Compound & Symmetry & Case & Functional & Remark & Result \\
\hline
interface of In0.4375Ga0.5625As0.9375Sb0.0625 with Al0.4375Ga0.5625As0.125Sb0.875, coherently strained to (001)-oriented GaSb & - & - & ML-HSE06 + SOC & this method failed a lab check & valence-band edge of In0.4375Ga0.5625As0.9375Sb0.0625 above that of Al0.4375Ga0.5625As0.125Sb0.875 -0.10 eV \\
CuPdY2 & Amm2 & - & ML-r²SCAN & - & estimated energy gap 0.00 eV \\
Cu4NaAsS4 & P2_1 & S self-interstitial & ML-HSE & further charges may be stable & trap level E_t − E_v (+/0) 0.25 eV \\
InScNa2S4 & R-3m & Na on the Sc site & ML-r²SCAN with HSE06 band edges & further charges may be stable & trap level E_t − E_v (+/0) 0.42 eV \\
amorphous Sn72Ga20Si8 oxide & - & - & ML-r²SCAN+rVV10 & a learned potential made the glass & density ρ 6.05 g/cm³ \\
amorphous Si67Al23Y10 oxide & - & - & an ML model of a learned potential & - & density ρ 2.57 g/cm³ \\
amorphous 56HfO2·38GeO2·6SiO2 & - & - & ML-r²SCAN with HSE06's shift & a learned potential made the glass; this method failed a lab check & estimated Tauc gap 5.25 eV \\
Re in Cu at 800 K & - & - & ML-r²SCAN & - & ΔG_seg (bulk → GB) -0.26 eV \\